Neither calculated nor measured, every value below is a machine-learned model's estimate of what the named method would find. Some random noise has been added.

In the case of TaN-terminated Ta2N(11-21) coated with TiAl(101), with N at a coverage of 0.88 ML at the boundary (remark: this method has passed no lab check, and failed one on pairs that react), the relaxed film-substrate work of separation from ML-r2SCAN+rVV10 is 3.05 J/m^2.
The short answer is that the ML-r2SCAN+rVV10 relaxed separation energy per unit area for Sc(0001) deposited over 5.0 S atoms per square nanometre on Si2N2O(110) (remark: this method failed its lab check) is about 2.3 J/m^2.
The ML-r2SCAN+rVV10 functional places the relaxed work of separation (cost per unit area of detaching the film, with the impurity on the more favourable face) for Cr(110) deposited over 3.3e14 atoms/cm² of H on Ta2C(0001) (remark: this method has passed no lab check, and failed one on pairs that react) at about 4.86 J/m^2.
The ML-hybrid DFT (HSE06) binding energy (positive if they attract) (between neutral defects) for a Sr–Ni defect pair (SrHf–NiHf) in hafnon (hafnium orthosilicate) is 0.4 eV.
The binding energy of the complex (neutral defects, positive if bound) obtained with ML-hybrid DFT (HSE06) for the Ru_Si–Cr_Ge complex in zincblende Si₀.₅Ge₀.₅ (an ordered alloy) is 1.2 eV.
For a system consisting of an interface holding H at 1.09 monolayer coverage between Na(110) and LaAlO3(10-10) (remark: not checked against measurements), the ML-DFT (r2SCAN) relaxed separation work is 1.1 J/m^2.
[ML-DFT (r2SCAN)] The segregation energy (minimum dopant energy over interface sites minus its energy within the semiconductor) for the ZrGe2 (C49)/Ge(100) heterointerface hosting S occupying one Ge site (remark: an idealized interface) is about -2.9 eV.
Note on a palladium interstitial complexed with bismuth on the oxygen site (Pd_i–Bi_O) in alpha-Al2O3: association energy (neutral pair from neutral constituents, energy cost of separating the pair) with ML-hybrid DFT (HSE06) is 5.5 eV.
For the relaxed film-substrate work of separation for the RuAl(110)/IrO2(110) boundary decorated with O at a coverage of 0.30 ML (remark: this method has passed no lab check, and failed one on pairs that react), the ML-r2SCAN+rVV10 value is 2.3 J/m^2.
For the relaxed work of separation (cost per unit area of detaching the film, with the impurity on the more favourable face) for Rh(111) deposited over an amount of C equivalent to 1/4 ML on TiSi(110) (remark: this method has passed no lab check, and failed one on pairs that react), the ML-r2SCAN+rVV10 value is 4.0 J/m^2.
The segregation energy (negative when the best interface site is more stable than a site inside the semiconductor) obtained with ML-DFT (r2SCAN) for the Sc interstitial at the boundary between Si(100) and a film of a-Al2Mg2O5 (remark: an idealized interface; a learned potential made the glass) is about -1.6 eV.
For a pair made of Si incorporated on the O sublattice and Si incorporated on the O sublattice in cubic In$_2$O$_3$, the binding energy E$_b$ (neutral defects, positive if bound) at the ML-hybrid DFT (HSE06) level of theory is about 0.8 eV.
For the vacancy-titanium pair (V_O–Ti_Ga) in monoclinic Ga₂O₃, we find the ML-hybrid DFT (HSE06) binding energy (positive if they attract) (between neutral defects) to be about -0.90 eV.
ML-DFT (r2SCAN) puts the segregation energy (final minus initial energy as the dopant leaves the semiconductor interior for the best interface site) for interstitial Zr at the a-La0.9Ga0.1O1.5/SiGe(100) interface (remark: an idealized interface; a learned potential made the glass) at -5.1 eV.
Next is Br on Ge's site next to interstitial Ta in diamond-cubic Ge (Fd-3m), where ML-hybrid DFT (HSE06) puts the binding energy (positive if they attract) (between neutral defects) at about 2.2 eV.
